Predictions of a model fitted to DFT for possibly hypothetical materials.

ML-r²SCAN with HSE06's shift run on non-crystalline Ta–Ge–Ti–Ca–O (22.6 at.% Ta, 3.6 at.% Ge, 2.4 at.% Ti, 1.5 at.% Ca and 69.9 at.% O) (remark: a learned potential made the glass; this method failed a lab check) finished: estimated optical band gap (Tauc) = 4.6 eV
ML-r²SCAN+rVV10 run on Ca3Sb4 in Fdd2 finished: valence-band hole effective mass = 0.8 mₑ
ML-DFT-r2SCAN run on AlCrCo2Sn2 in #15 (remark: without LO-TO splitting) finished: ω_max(Γ) = 336 cm⁻¹
ML-DFT-r2SCAN run on indium metal (In) in #227, dilute Ta impurity finished: enthalpy of dissolution of the solute from its elemental form = 2.3 eV
ML-DFT-r2SCAN run on Ra2MgNi3Cl3F9 in #15 finished: formation energy = -2.9 eV atom⁻¹
an ML model of a learned potential run on amorphous Sb42As14Se44 finished: ρ = 5.3 g/cc
ML-r²SCAN+rVV10 with HSE06 band edges run on film of double perovskite tricalcium tungstate (010) on cubic gallium nitride (110) finished: valence band offset (Ca3WO6 relative to GaN) = -1.8 eV
ML-DFT-r2SCAN run on Ba2ZnSi in P21/m, (011) surface finished: vacuum work function = 2.0 eV
ML-DFT-r2SCAN run on ScNiGa2 on AlP(110) finished: interfacial energy per unit area (γ_int) = 0.7 J/m²
an ML model of a learned potential run on non-crystalline Si–Y–Ti–O (24.6 at.% Si, 7.6 at.% Y, 2.4 at.% Ti and 65.4 at.% O) finished: ρ = 2.9 g/cc
ML-DFT-PBEsol run on HfMnAg6 in #123 finished: electron-phonon resistivity at 300 K = 18 micro-ohm cm
ML-r²SCAN+U run on CuMoF5 in #2 finished: bulk elastic modulus = 41 GPa
ML-DFT-r2SCAN run on Rb4Y3PuO8 in R-3m, neutral Pu vacancy, Pu-rich finished: ΔE_f = 4.5 eV
ML-r²SCAN+rVV10 run on Zr3PtC (110) surface in #63 finished: surface energy σ = 2.3 J/m²
ML-DFT-HSE06 run on Na3(PbO3)2 in Pnnm finished: estimated bandgap = 0.7 eV
ML-r²SCAN+rVV10 run on monolayer bismuth oxychloride supported on rhodium (100) finished: energy per unit area to separate the interface into unrelaxed slabs = 0.8 J/m²
ML-DFT-r2SCAN run on crystalline HfLu gate on amorphous alumina (remark: a learned potential made the glass; this method failed a lab check) finished: effective gate work function φ_m,eff = 3.4 eV
ML-DFT-r2SCAN run on Hf3ZrTi4In8Ag3 in #6 finished: unscreened plasma frequency = 2.3 eV
ML-HSE06+SOC run on InAlAs (43.75% In)/In0.1875Al0.3125Ga0.5Sb interface on GaSb(001) (remark: this method failed a lab check) finished: valence band offset (In0.4375Al0.5625As relative to In0.1875Al0.3125Ga0.5Sb) = -0.7 eV
ML-DFT-r2SCAN run on Cs2LiBiSe3 (20-1) surface in #11 finished: surface energy σ = 0.2 J/m²
ML-r²SCAN with hybrid band edges run on Ge7Sn channel with an amorphous Al0.9Tm0.1O1.5 dielectric (remark: a learned potential made the glass; this method failed a lab check; 4f levels left out) finished: conduction-band offset ΔE_c (barrier for electrons) = 3.2 eV
ML-DFT-r2SCAN run on Ni2IrMg6 in P-1 finished: formation energy = -0.2 eV atom⁻¹
ML-DFT-HSE06 run on MgNb2O6 in Pbcn, W on Nb's site (remark: further charges may be stable) finished: E(0/-) - E_VBM = 4.5 eV
ML-DFT-r2SCAN run on LiMgGe2 in #129 finished: bulk elastic modulus = 49 GPa